Estimated by a model fitted to DFT

Within ML-r²SCAN, As_i diffusion in corundum Al2O3 (q=0) is found to have a migration barrier of 1.61 eV.
Within ML-predicted HSE06, the (Cd_Ga + O_i) complex in gallium nitride GaN is found to have a binding energy (positive if they attract) (Cd_Ga(0) + O_i(+1) → Cd_Ga–O_i(+1)) of 0.71 eV.
Co migration by the interstitial mechanism in SiC (P63mc) (4H, charge +1) was studied in estimated HSE06, where its migration barrier equals 2.23 eV.
The (Be_Si + Li_i) complex in α-quartz SiO2 (P3_221) was studied in estimated HSE06, where its binding energy (positive if they attract) (between neutral defects) equals 7.25 eV.
Within surrogate HSE06, the (C_O + Se_O) complex in α-quartz GeO2 (P3_121) (remark: shallow levels aren't counted) is found to have a transition level above valence band (+1/0) of 2.71 eV.
Hf on O's site next to a vacancy of Hf in monoclinic HfO2 (P21/c) was studied in estimated HSE06 (remark: shallow levels aren't counted), where its transition level above valence band (-2/-3) equals 4.93 eV.
Within estimated HSE06, the (Ag_Si + P_Si) complex in Si (remark: shallow levels aren't counted) is found to have a transition level above valence band (0/-1) of 0.85 eV.
As on N's site next to Sn on Al's site in wurtzite AlN (P63mc) was studied in surrogate HSE06 (remark: shallow levels aren't counted), where its transition level above valence band (+3/+2) equals 0.14 eV.
The (Ga_As + Mg_Ga) complex in gallium arsenide GaAs was studied in ML-estimated HSE06, where its binding energy (positive if they attract) (Ga_As(-1) + Mg_Ga(-1) → Ga_As–Mg_Ga(-2)) equals -0.32 eV.
The (Cr_C + La_C) complex in C (Fd-3m) was studied in ML-HSE06, where its binding energy (positive if they attract) (Fermi level at the conduction band's bottom) equals 1.19 eV.